# Values estimated by a neural network for materials that may not exist

double-layer Hg₃AsSe₄I / ML-r2SCAN+rVV10 (remark: this method failed a lab check) / work of adhesion 0.31 J/m^2
double-layer AgBiP₂Se₆ / ML-r2SCAN+rVV10 (remark: this method failed a lab check) / work of adhesion 0.26 J/m^2
double-layer Mn₂SbS₂ / ML-r2SCAN+rVV10 (remark: this method failed a lab check) / work of adhesion 0.46 J/m^2
bilayer BaPS3 / ML-r2SCAN+rVV10 (remark: this method failed a lab check) / work of adhesion 0.24 J/m^2
double-layer Ti₂SbTe₂ / ML-r2SCAN+rVV10 (remark: this method failed a lab check) / work of adhesion 0.38 J/m^2
double-layer ZrTeSe₄ / ML-r2SCAN+rVV10 (remark: this method failed a lab check) / work of adhesion 0.27 J/m^2
bilayer CuC2NH2Br / ML-r2SCAN+rVV10 (remark: this method failed a lab check) / work of adhesion 0.27 J/m^2
double-layer CuGaP₂Se₆ / ML-r2SCAN+rVV10 (remark: this method failed a lab check) / work of adhesion 0.28 J/m^2
double-layer GeTe₃ / ML-r2SCAN+rVV10 (remark: this method failed a lab check) / work of adhesion 0.38 J/m^2
double-layer Sb₂Te₂S / ML-r2SCAN+rVV10 (remark: this method failed a lab check) / work of adhesion 0.31 J/m^2
double-layer BiCl₃ / ML-r2SCAN+rVV10 (remark: this method failed a lab check) / work of adhesion 0.19 J/m^2
bilayer FePtTe4 / ML-r2SCAN+rVV10 (remark: this method failed a lab check) / work of adhesion 0.49 J/m^2
double-layer SnAsS₃ / ML-r2SCAN+rVV10 (remark: this method failed a lab check) / work of adhesion 0.29 J/m^2
double-layer OsS₂ / ML-r2SCAN+rVV10 (remark: this method failed a lab check) / work of adhesion 0.45 J/m^2
bilayer TaIrTe4 / ML-r2SCAN+rVV10 (remark: this method failed a lab check) / work of adhesion 0.35 J/m^2
bilayer CrCuAs2S6 / ML-r2SCAN+rVV10 (remark: this method failed a lab check) / work of adhesion 0.29 J/m^2
double-layer ZrOTe / ML-r2SCAN+rVV10 (remark: this method failed a lab check) / work of adhesion 0.31 J/m^2
double-layer Zn₃Si₄O₁₀(OH)₂ / ML-r2SCAN+rVV10 (remark: this method failed a lab check) / work of adhesion 0.27 J/m^2
double-layer TaTe₂ / ML-r2SCAN+rVV10 (remark: this method failed a lab check) / work of adhesion 0.41 J/m^2
bilayer VNi2Te3 / ML-r2SCAN+rVV10 (remark: this method failed a lab check) / work of adhesion 0.36 J/m^2
double-layer NaInI₄O₁₂ / ML-r2SCAN+rVV10 (remark: this method failed a lab check) / work of adhesion 0.76 J/m^2
double-layer La₂SeS₂ / ML-r2SCAN+rVV10 (remark: this method failed a lab check) / work of adhesion 0.33 J/m^2
double-layer NiF₄ / ML-r2SCAN+rVV10 (remark: this method failed a lab check) / work of adhesion 0.28 J/m^2
double-layer MnBr₂ / ML-r2SCAN+rVV10 (remark: this method failed a lab check) / work of adhesion 0.20 J/m^2
double-layer CoOCl / ML-r2SCAN+rVV10 (remark: this method failed a lab check) / work of adhesion 0.24 J/m^2
double-layer TaCoS₄ / ML-r2SCAN+rVV10 (remark: this method failed a lab check) / work of adhesion 0.34 J/m^2
bilayer TaTi2S2 / ML-r2SCAN+rVV10 (remark: this method failed a lab check) / work of adhesion 0.47 J/m^2
double-layer TiF₂ / ML-r2SCAN+rVV10 (remark: this method failed a lab check) / work of adhesion 0.27 J/m^2
bilayer CoCl2 / ML-r2SCAN+rVV10 (remark: this method failed a lab check) / work of adhesion 0.21 J/m^2
double-layer PtNi₂Se₂ / ML-r2SCAN+rVV10 (remark: this method failed a lab check) / work of adhesion 0.49 J/m^2
double-layer CaPO₃F / ML-r2SCAN+rVV10 (remark: this method failed a lab check) / work of adhesion 0.30 J/m^2
double-layer NbOBr / ML-r2SCAN+rVV10 (remark: this method failed a lab check) / work of adhesion 0.26 J/m^2